A fitted model's guesses for known or invented materials.

Calculations on Fm-3m PbSe(100) on P-62m CaAgAs(10-10), fit 2 with ML-r2SCAN+rVV10 with HSE06 band edges yield a valence band step from CaAgAs to PbSe of -0.94 eV. With ML-r2SCAN+rVV10 with HSE06 band edges, we obtain for Pm-3n Mo3Ga(111) on P42/mnm SnO2(100) (remark: this method failed a lab check) an n-type SBH of -0.39 eV. Calculations on amorphous 39Ga2O3-30.5In2O3-30.5SiO2 (mol%) with ML-r2SCAN with HSE06's shift (remark: a learned potential made the glass; this method failed a lab check) yield an estimated Tauc optical gap of 3.07 eV. Calculations on the (110) Mn2CoRu surface (F-43m, no. 216) with ML-r2SCAN yield a vacuum work function of 4.58 eV. Calculations on BeAl2Se2S2 (Cccm, no. 66) (at 300 kelvin) with ML-r2SCAN yield a lattice thermal conductivity without isotope scattering of 13.5 W m-1 K-1. With ML-r2SCAN+rVV10, we obtain for the (010) calcium peroxide surface (Cmcm, no. 63) (from the bulk band edges) an ionization energy of 5.17 eV. With ML-HSE06, we obtain for amorphous 70.1SiO2-21.4La2O3-8.4Al2O3 (mol%) (remark: a learned potential made the glass) an estimated Eg (with band tails) of 5.76 eV. With ML-r2SCAN+rVV10, we obtain for a Mo3Ge(100)/Ag2BaGeS4(001) stack (remark: this method failed a lab check) an ideal work of separation of 2.02 J m⁻². With an ML model of the study of a defect (r2SCAN, against HSE06's band edges), we obtain for an As_S center in 2H β-copper(I) thiocyanate (remark: further charges may be stable) a defect formation enthalpy at mid-gap EF under the growth conditions most favourable to the defect of 0.95 eV. Calculations on the (011) HfTi2InN surface (Cmcm, no. 63) with ML-r2SCAN yield a vacuum work function of 3.82 eV. With ML-HSE06, we obtain for C on As's site in K3Ag3As2 (R-3m) (remark: further charges may be stable) a trap level Et − Ev (0/−1) of 1.04 eV. Calculations on Zn3Cu9Te4Se8 (I-42m, no. 121) with ML-HSE06 yield an estimated band gap of 0.00 eV. Calculations on Bi(0001) on an YF3(010) substrate with ML-r2SCAN+rVV10 with HSE06 band edges yield an n-type SBH of 3.72 eV. With ML-HSE06, we obtain for Sr2Ca4Ga6O15 (P-1, no. 2) a total (electronic + ionic) dielectric constant of 11.4. Calculations on the NaTlO2(10-14)/InGaO3(10-12) interface with ML-r2SCAN+rVV10 with HSE06 band edges yield a valence band step from InGaO3 to NaTlO2 of 0.62 eV. Calculations on Re(0001) on a VN(001) substrate with ML-r2SCAN+rVV10 (remark: this method failed a lab check) yield an ideal work of separation of 2.73 J m⁻².